{"compound": "Cd0.75Mg0.25S0.9375Te0.0625/GaP on GaSb(001)", "method": "ML-HSE06 + spin-orbit coupling", "remark": "this method failed a lab check", "hole barrier from the first layer into the second [eV]": -1.11}
{"compound": "In0.3125Al0.6875As0.5P0.5/In0.5625Al0.1875Ga0.25As heterojunction on GaAs(001)", "method": "ML-HSE06 + spin-orbit coupling", "remark": "this method failed a lab check", "hole barrier from the first layer into the second [eV]": -0.63}
{"compound": "Si0.90625Ge0.03125Sn0.0625/Si1−xGex (x = 0.65625) heterojunction on Si0.03125Ge0.96875(001)", "method": "ML-HSE06 + spin-orbit coupling", "remark": "this method failed a lab check", "hole barrier from the first layer into the second [eV]": -0.24}
{"compound": "In0.25Al0.125Ga0.625As/GaAs1−xSbx (x = 0.125) heterojunction on GaAs(001)", "method": "ML-HSE06 + spin-orbit coupling", "remark": "this method failed a lab check", "hole barrier from the first layer into the second [eV]": -0.19}
{"compound": "Zn0.3125Mg0.6875S0.0625Se0.9375/In0.125Al0.75Ga0.125As0.875P0.125 heterojunction on InP(001)", "method": "ML-HSE06 + spin-orbit coupling", "remark": "this method failed a lab check", "hole barrier from the first layer into the second [eV]": -1.27}
{"compound": "GaAs0.3125Sb0.6875/In0.6875Al0.3125As0.75Sb0.25 on InP(001)", "method": "ML-HSE06 + spin-orbit coupling", "remark": "this method failed a lab check", "hole barrier from the first layer into the second [eV]": 0.33}
{"compound": "InxAl1−xN (x = 0.1875)/In0.0625Al0.75Ga0.1875N heterojunction on ZnO(0001)", "method": "ML-HSE06 + spin-orbit coupling", "remark": "this method failed a lab check", "hole barrier from the first layer into the second [eV]": 0.01}
{"compound": "In0.5Al0.125Ga0.375As/InxGa1−xAs (x = 0.5) heterojunction on InP(110)", "method": "ML-HSE06 + spin-orbit coupling", "remark": "this method failed a lab check", "hole barrier from the first layer into the second [eV]": -0.07}
{"compound": "In0.5Ga0.5As0.1875P0.8125/GaAs1−xSbx (x = 0.875) heterojunction on InP(001)", "method": "ML-HSE06 + spin-orbit coupling", "remark": "this method failed a lab check", "hole barrier from the first layer into the second [eV]": -0.93}
{"compound": "GaSb/GaAs1−xPx (x = 0.4375) heterojunction on GaAs(110)", "method": "ML-HSE06 + spin-orbit coupling", "remark": "this method failed a lab check", "hole barrier from the first layer into the second [eV]": 1.31}
{"compound": "In0.1875Al0.5625Ga0.25As/In0.25Ga0.75As0.5625Sb0.4375 heterojunction on InP(001)", "method": "ML-HSE06 + spin-orbit coupling", "remark": "this method failed a lab check", "hole barrier from the first layer into the second [eV]": -0.64}
{"compound": "In0.25Al0.75As0.4375P0.5625/InxAl1−xAs (x = 0.3125) heterojunction on Al0.9375Ga0.0625As(001)", "method": "ML-HSE06 + spin-orbit coupling", "remark": "this method failed a lab check", "hole barrier from the first layer into the second [eV]": -0.39}
{"compound": "CdS0.25Se0.4375Te0.3125/In0.1875Ga0.8125As0.375Sb0.625 heterojunction on In0.3125Ga0.6875Sb(001)", "method": "ML-HSE06 + spin-orbit coupling", "remark": "this method failed a lab check", "hole barrier from the first layer into the second [eV]": -1.01}
{"compound": "AlSb/AlP1−xSbx (x = 0.6875) heterojunction on InP0.9375Sb0.0625(110)", "method": "ML-HSE06 + spin-orbit coupling", "remark": "this method failed a lab check", "hole barrier from the first layer into the second [eV]": 0.39}
{"compound": "InxGa1−xAs (x = 0.5)/InxGa1−xP (x = 0.8125) heterojunction on Ge(001)", "method": "ML-HSE06 + spin-orbit coupling", "remark": "this method failed a lab check", "hole barrier from the first layer into the second [eV]": 0.53}
{"compound": "InSb1−xPx (x = 0.0625)/InxGa1−xP (x = 0.5) heterojunction on GaAs0.61P0.39(001)", "method": "ML-HSE06 + spin-orbit coupling", "remark": "this method failed a lab check", "hole barrier from the first layer into the second [eV]": 1.79}
{"compound": "Zn0.125Cd0.4375Mg0.4375S/In0.6875Ga0.3125As0.875P0.125 heterojunction on In0.3125Ga0.6875As(110)", "method": "ML-HSE06 + spin-orbit coupling", "remark": "this method failed a lab check", "hole barrier from the first layer into the second [eV]": -1.90}
{"compound": "In0.375Ga0.625As0.5625P0.4375/GaAs0.4375Sb0.5625 on In0.375Ga0.625As(001)", "method": "ML-HSE06 + spin-orbit coupling", "remark": "this method failed a lab check", "hole barrier from the first layer into the second [eV]": -0.62}
{"compound": "In0.3125Ga0.6875As0.75Sb0.25/In0.4375Al0.1875Ga0.375As heterojunction on InP(001)", "method": "ML-HSE06 + spin-orbit coupling", "remark": "this method failed a lab check", "hole barrier from the first layer into the second [eV]": 0.36}
{"compound": "InxGa1−xAs (x = 0.6875)/CdS1−xSex (x = 0.9375) heterojunction on GaSb(110)", "method": "ML-HSE06 + spin-orbit coupling", "remark": "this method failed a lab check", "hole barrier from the first layer into the second [eV]": 0.91}
{"compound": "In0.5Al0.5As/In0.125Al0.4375Ga0.4375Sb on Al0.8125Ga0.1875Sb(001)", "method": "ML-HSE06 + spin-orbit coupling", "remark": "this method failed a lab check", "hole barrier from the first layer into the second [eV]": -0.50}
{"compound": "InxAl1−xAs (x = 0.25)/InP heterojunction on GaAs(001)", "method": "ML-HSE06 + spin-orbit coupling", "remark": "this method failed a lab check", "hole barrier from the first layer into the second [eV]": 0.01}
{"compound": "MgSe/InP heterojunction on InAs(001)", "method": "ML-HSE06 + spin-orbit coupling", "remark": "this method failed a lab check", "hole barrier from the first layer into the second [eV]": -1.33}
{"compound": "Hg0.6875Cd0.0625Mg0.25S0.6875Te0.3125/CdS0.625Te0.375 on ZnTe(110)", "method": "ML-HSE06 + spin-orbit coupling", "remark": "this method failed a lab check", "hole barrier from the first layer into the second [eV]": 0.04}